Within ML-r2SCAN meta-GGA, Ag2CdHfSe2S2 (C2, #5) is found to have an ε_∞ (r2SCAN) of 6.21.
CuZnGaS3 (I-42d, #122) was studied in ML-r2SCAN meta-GGA, where its ε_∞ (r2SCAN) equals 6.69.
NiC4S2H4Cl2 (Cmmm, #65) was studied in ML-HSE06 hybrid DFT, where its high-frequency dielectric constant ε_∞ equals 3.63.
Rb3V5O14 (P31m) was studied in ML-HSE06 hybrid DFT, where its high-frequency dielectric constant ε_∞ equals 3.66.
Within ML-r2SCANh, CrRh3O6 (P21/m, #11) is found to have a high-frequency dielectric constant ε_∞ of 8.3.
Ni2GaAlS5 (C2/m) was studied in ML-r2SCAN meta-GGA, where its ε_∞ (r2SCAN) equals 8.00.
Within ML-HSE06, on the structure from r2SCAN+U, Fr4MnCr2O8 (I4) is found to have a high-frequency dielectric constant ε_∞ of 3.34.
TbP5O14 (P-1) was studied in ML-r2SCAN meta-GGA, where its high-frequency dielectric constant ε_∞ equals 2.60.
Within ML-r2SCAN meta-GGA, Li3CoH6 (C2/m) is found to have a high-frequency dielectric constant ε_∞ of 3.67.
Within ML-HSE06 hybrid DFT, Ca3ZnRhO6 (C2/c, #15) is found to have a high-frequency dielectric constant ε_∞ of 4.75.
Within ML-HSE06 hybrid DFT, NiPt(GeN)6 (Fm-3m, #225) is found to have a high-frequency dielectric constant ε_∞ of 8.7.
C18H18N2 (P-1, #2) was studied in ML-r2SCAN meta-GGA, where its high-frequency dielectric constant ε_∞ equals 2.99.
Within ML-HSE06, on the structure from r2SCAN+U, Ni3SiO5 (P-1, #2) is found to have a high-frequency dielectric constant ε_∞ of 3.83.
Within ML-r2SCAN meta-GGA, Ba2Sn3O8 (P63mc, #186) is found to have a high-frequency dielectric constant ε_∞ of 3.52.
KAuSe (Cc, #9) was studied in ML-HSE06 hybrid DFT, where its high-frequency dielectric constant ε_∞ equals 4.62.
Within ML-r2SCAN meta-GGA, Na2PdO2 (P2/m) is found to have a high-frequency dielectric constant ε_∞ of 4.42.
BaGeS3 (P21/c) was studied in ML-r2SCAN meta-GGA, where its high-frequency dielectric constant ε_∞ equals 4.84.
MgFeAs2O7 (P21/c, #14) was studied in ML-r2SCAN+U and HSE06, where its high-frequency dielectric constant ε_∞ equals 3.08.
Rb3LuF6 (R3, #146) was studied in ML-r2SCAN meta-GGA, where its ε_∞ (r2SCAN) equals 1.95.
In2PbO3F4 (P1) was studied in ML-r2SCAN meta-GGA, where its ε_∞ (r2SCAN) equals 3.80.
Within ML-r2SCAN meta-GGA, ordered Sc0.6In0.4N (R-3m, #166) is found to have a high-frequency dielectric constant ε_∞ of 8.6.
Sr5HfMg2Ti3N10 (R-3m, #166) was studied in ML-r2SCAN meta-GGA, where its ε_∞ (r2SCAN) equals 6.94.
Within ML-r2SCAN meta-GGA, BaVO2(SbO4) (P21/c, #14) is found to have an ε_∞ (r2SCAN) of 3.89.
Within ML-HSE06 hybrid DFT, Y2BiSeF7 (Fm-3m, #225) is found to have a high-frequency dielectric constant ε_∞ of 3.38.
MgIn2Se3 (P3m1, #156) was studied in ML-r2SCAN meta-GGA, where its ε_∞ (r2SCAN) equals 6.61.
Within ML-r2SCAN and r2SCAN+rVV10, Ca2(O2)Br2 (C2/m) is found to have a high-frequency dielectric constant ε_∞ of 3.11.
In2Ti6Si2O(PO4)12 (R-3, #148) was studied in ML-HSE06 hybrid DFT, where its high-frequency dielectric constant ε_∞ equals 3.00.
Within ML-HSE06 hybrid DFT, TlCu3Se2 (C2/m, #12) is found to have a high-frequency dielectric constant ε_∞ of 10.8.
Within ML-r2SCAN meta-GGA, ordered CdTe0.75Se0.25 (Pmm2, #25) is found to have an ε_∞ (r2SCAN) of 7.32.
Zn2TaN3 (P63mc, #186) was studied in ML-HSE06 hybrid DFT, where its high-frequency dielectric constant ε_∞ equals 5.88.
double perovskite Ba2DyTaO6 (I4/m, #87) was studied in ML-HSE06 hybrid DFT, where its high-frequency dielectric constant ε_∞ equals 4.07.
Ag3AuS2 (R-3m, #166) was studied in ML-r2SCAN meta-GGA, where its high-frequency dielectric constant ε_∞ equals 6.32.